Machine-learning estimates, not calculations

* monoclinic HfO2 [P21/c], interstitial Hf next to interstitial O: ML-predicted HSE06 (remark: shallow levels aren't counted) +2/+1 transition level relative to the CBM (downward) 1.66 eV
* rock-salt MgO, Ti_Mg-Li_i pair: ML-predicted HSE06 (remark: shallow levels aren't counted) depth of the +3/+2 level below the CBM 3.9 eV